About these data: all values are estimated by a machine-learned model of the named method and are neither calculated nor measured. Some random noise has been added.

The estimated HSE06 number for the defect binding energy (pair and separate parts all uncharged, positive means bound) of cuprite Cu2O with the O_i defect sitting right next to Cr at a site normally held by Cu is 3.0 eV.
Within estimated HSE06, the defect-pair binding energy for tetragonal SrTiO3 containing Be at a site normally held by Sr and an extra Nb atom between lattice sites as nearest neighbours (remark: all defects neutral) comes to 4.0 eV.
The predicted binding energy (cost of moving the two defects far apart, all species neutral) for Al2O3 (C2/m) with one H atom in place of a host O atom sitting right next to an interstitial Sc atom, using estimated HSE06, is 1.25 eV.
Property: defect-defect binding energy; system: substitutional Sn on the Ce site adjacent to Bi occupying one O site in fluorite CeO2 (remark: all defects neutral); estimated HSE06 value: about 3.45 eV.
Turning to a pair of adjacent defects in zinc-blende InP comprising the C_i defect and the Hf-on-In substitution (remark: all defects neutral), the estimated HSE06 binding energy amounts to 2.0 eV.
What does estimated HSE06 give for the neutral-pair binding energy of the O vacancy adjacent to the Fe interstitial in MgO (Fm-3m)? 4.10 eV.
